Estimated by a model fitted to DFT

| Crystal | Space group | Case | Functional | Remark | Result |
|---|---|---|---|---|---|
| rutile GeO2 | - | N interstitial beside a Mg_Ge substitution | surrogate HSE06 | shallow levels aren't counted | -1/-2 level relative to the VBM 3.1 eV |
| beta-Si3N4 | - | complex of an empty Si lattice site and Ga on the N sublattice at nearest-neighbour separation | ML-estimated HSE06 | - | pair binding energy (Ga_N(0) + v_Si(-3) → Ga_N–v_Si(-3)) 3.85 eV |
| β-Ga2O3 | - | one Sb atom in place of a host Ga atom adjacent to substitutional Se on the O site | surrogate HSE06 | shallow levels aren't counted | (+2/0) level measured from the valence band maximum 3.28 eV |
| wurtzite GaN | - | Al_Ga-C_i complex | ML-predicted HSE06 | - | binding energy for E_F pinned at the conduction band's bottom 0.25 eV |
| tetragonal SrTiO3 | I4/mcm | Zn on the Sr sublattice immediately neighbouring a vacancy left by a missing Sr atom | surrogate HSE06 | - | pair binding energy at total charge 0 0.25 eV |
| SnO2 | P42/mnm | -1 state of As_O bound to a nearest-neighbour O vacancy, rutile | surrogate HSE06 | - | activation energy for migration 3.36 eV |
| diamond | - | extra, interstitial Be atom beside Bi in place of one C atom | ML-estimated HSE06 | shallow levels aren't counted | E(+2/+1) − E_VBM 1.6 eV |
| wurtzite AlN | - | As in place of one N atom next to a H interstitial | estimated HSE06 | - | binding energy associated with As_N(+2) + H_i(+1) → As_N–H_i(+3) -0.54 eV |
| θ-Al2O3 | - | nearest-neighbour configuration of the C_Al substitutional defect and an interstitial H atom | ML-HSE06 | shallow levels aren't counted | E(0/-2) − E_VBM 5.64 eV |
| zinc-blende InP | - | molybdenum on the indium site next to a vacancy on the indium site | surrogate HSE06 | shallow levels aren't counted | transition level above valence band (0/-1) 0.93 eV |
| rhombohedral LaAlO3 | - | Y on the Al sublattice as a nearest neighbour of H at an interstitial site | ML-HSE06 | shallow levels aren't counted | transition level above valence band (+1/-1) 4.19 eV |
| wurtzite ZnO | - | Cl on O's site next to P on O's site | ML-HSE06 | - | binding energy with the Fermi level at the valence band's top -0.89 eV |
| NiSi2 | - | Pt(Si) diffusing via V(Si), fluorite-type | ML-r2SCAN | - | migration barrier 1.87 eV |
| monoclinic HfO2 | - | Li on the Hf site next to an O_i interstitial | ML-HSE06 | - | neutral-state association energy 1.75 eV |
| ZrSiO4 | - | interstitial Ni atom carrying total charge +3, zircon-type | estimated r2SCAN | - | hopping barrier for long-range diffusion 0.66 eV |
| diamond cubic Si | Fd-3m | substitutional N on the Si site adjacent to the Fe_i defect | ML-HSE06 | - | binding energy (positive if they attract) (N_Si(0) + Fe_i(+1) → N_Si–Fe_i(+1)) 1.02 eV |
| orthorhombic Si2N2O | - | nearest-neighbor pair of S on the O site and As at a N site | surrogate HSE06 | - | fixed-charge binding energy (q = +2) 0.56 eV |
| zinc-blende AlAs | - | Ca on Al's site next to interstitial F | ML-HSE06 | shallow levels aren't counted | location of ε(0/-2) above the valence band edge 0.98 eV |
| germanium | - | interstitial C and one Te atom in place of a host Ge atom side by side | estimated HSE06 | - | binding energy (positive if they attract) (Fermi level at mid-gap) 0.64 eV |
| monoclinic ZrO2 | - | complex of C substituting for O and a vacant Zr site at nearest-neighbour separation | estimated HSE06 | shallow levels aren't counted | transition level below conduction band (+4/+2) 3.13 eV |
| WSe2 | - | Ta atom at an interstitial site in the +3 charge state, bulk 2H | ML-r2SCAN | - | hopping barrier for long-range diffusion 1.68 eV |
| 4H-SiC | - | 1NN complex of the O_i defect with Sc substituting for Si | estimated HSE06 | - | fixed-charge binding energy for Sc_Si(0) + O_i(+1) → Sc_Si–O_i(+1) 1.5 eV |
| CuAu-I ordered InGaAs2 | P-4m2 | Li on In's site next to interstitial Li, an ordered alloy | surrogate HSE06 | - | binding energy in the neutral charge state 1.32 eV |
| Hf0.5Zr0.5O2 in hafnia's polar orthorhombic form, with Hf and Zr in alternate (001) planes | - | Ti_Hf-Li_i pair | surrogate HSE06 | - | binding energy (positive if they attract) (Fermi level at the host's own trapped hole's level) 0.21 eV |